GaAsP2S8 (P222) was studied in ML-r2SCAN+rVV10, where its ∂Eg/∂p equals -6 meV/GPa.

monoclinic TiGe₃O₉ (No. 9) was studied in ML-r2SCAN+U, where its ∂Eg/∂p equals 25 meV/GPa.

monoclinic Ca₃Na₄Si₂N₆ (No. 12) was studied in ML-r2SCAN, where its ∂Eg/∂p equals 58 meV/GPa.

tetragonal Cd₂GeSiP₄ (No. 82) was studied in ML-r2SCAN, where its ∂Eg/∂p equals 27 meV/GPa.

Within ML-r2SCAN+U, La2VO5 (P212121) is found to have a ∂Eg/∂p of -5 meV/GPa.

monoclinic Bi₆VO₁₆P₂ (No. 5) was studied in ML-r2SCAN+U, where its ∂Eg/∂p equals -10 meV/GPa.

Within ML-r2SCAN+U, monoclinic FeBe₂Y₂Ge₂O₁₀ (No. 14) is found to have a ∂Eg/∂p of 6 meV/GPa.

Ag2MgScCl7 (Imm2) was studied in ML-r2SCAN, where its ∂Eg/∂p equals -62 meV/GPa.

Within ML-r2SCAN+rVV10, triclinic C₈H₂₂Cr₂F₂N₂O₈P₂ (No. 2) is found to have a ∂Eg/∂p of 2 meV/GPa.

Within ML-r2SCAN+rVV10, triclinic C₁₄H₁₄CoN₂O₈ (No. 2) is found to have a ∂Eg/∂p of -30 meV/GPa.

Within ML-r2SCAN+U, monoclinic V₃Ge₂O₈ (No. 14) is found to have a ∂Eg/∂p of -5 meV/GPa.

Within ML-r2SCAN, triclinic Sr₂Mg₇F₁₈ (strontium magnesium fluoride) (No. 2) is found to have a ∂Eg/∂p of 76 meV/GPa.